formula & space group & functional & real dielectric function ε_1(633 nm) \\
\hline
TaUCe2N6 & P21/c, no. 14 & ML-r²SCAN & 10.3 \\